* Al (001)–LaInO3 (100) interface: ML-r2SCAN+rVV10 (remark: this method failed a lab check) interfacial work of separation 1.93 J/m^2
* W (110)–Pt-ended PtCoO2 (0001) interface: ML-r2SCAN+rVV10 (remark: this method failed a lab check) interfacial work of separation 6.52 J/m^2
* Ir (001)–YF3 (010) interface: ML-r2SCAN+rVV10 (remark: this method failed a lab check) interfacial work of separation 0.48 J/m^2
* RuAl (110)–Nb2O5 (110) interface: ML-r2SCAN+rVV10 (remark: this method failed a lab check) interfacial work of separation 1.33 J/m^2
* Cu3Au (111)–baddeleyite-type HfO2 (111) interface: ML-r2SCAN+rVV10 (remark: this method failed a lab check) interfacial work of separation 0.90 J/m^2
* Ir (001)–B-ended ZrB2 (0001) interface: ML-r2SCAN+rVV10 (remark: this method failed a lab check) interfacial work of separation 5.81 J/m^2
* Cu (111)–Si2N2O (010) interface: ML-r2SCAN+rVV10 (remark: this method failed a lab check) interfacial work of separation 1.77 J/m^2
* Co (0001)–TiB (101) interface: ML-r2SCAN+rVV10 (remark: this method failed a lab check) interfacial work of separation 4.22 J/m^2